Machine-learning estimates, not calculations

[surrogate r2SCAN+rVV10] Pt₂Ge(10-11) [P-62m] covered by RhSi(100) [P2₁3]: work of separation = 3.03 J/m²